## AlV3O8 (Cm, No. 8)
ML-r²SCAN+U results
predicted band gap: 0.7 eV

## Y4S3O3 (P-3m1, No. 164)
ML-r2SCAN meta-GGA results
remark: without LO-TO splitting
highest Γ-point phonon frequency: 521 1/cm

## Nb7Fe8MoW8O56 (P-1, No. 2)
ML-r²SCAN+U, with HSE06's ε∞ results
static dielectric constant: 15

## Sr3PdPt6Rh2 (C2/c)
ML-r2SCAN meta-GGA results
Drude plasma energy ħΩ_p: 3.1 eV

## ordered Ba0.5Ca0.5Mn2Sb2 (P1, No. 1)
ML-r²SCAN+rVV10 and HSE06 results
optical dielectric constant: 11

## MgCl2(0001) deposited on AlGaN2(100) [wurtzite (11-20)]
ML-r²SCAN+rVV10 with HSE06 band edges results
valence band offset of MgCl2 with respect to AlGaN2: -2.6 eV

## Zr2SnC (P63/mmc)
ML-PBEsol+SOC results
electron-phonon resistivity at 300 K: 16 μΩ-cm

## TiAl2/InAlP2(001) Schottky contact
ML-r²SCAN with HSE06 band edges results
remark: this method failed a lab check
φ_Bn: 0.9 eV